Estimates, from a fitted model

Columns: ML-estimated a-axis length [Å]; ML-estimated volume per atom V₀ [Å³]
Co1 Zn4 (I4/m): 7.46, 13.79
Al4 Co2 Ir1 Pd1 (R-3m): 4.097, 12.95
Te4 Zr3 (P63/m): 9.74, 26.8
Ga4 O12 Pr1 Sc3 (R32): 8.34, 11.11
B2 Fe1 Ga1 O6 (R-3): 5.296, 8.82
Ho1 Pb1 Pt1 (F-43m): 7.31, 22.7
F6 Mn1 W1 (R-3): 5.413, 14.58
B3 Ba3 Ca4 F5 O9 (P63mc): 7.79, 13.85
Cs5 In1 O16 W4 (I41/a): 10.18, 20.0
Ag1 Cs2 I6 In1 (Fm-3m): 11.87, 41.4
Ba3CoIr2N9 (P63/mmc): 6.231, 15.64
Ba0.13Zr0.87O2 (P42/nmc): 5.575, 12.40
B2 C1 Rh2 Tm1 (I4/mmm): 3.679, 11.95
CuOsC2 (P4/mmm): 3.034, 10.71
Al6 Sc1 V6 (P6/mmm): 6.83, 15.20
Ba2 Cs1 F9 Zn2 (R-3m): 6.091, 16.47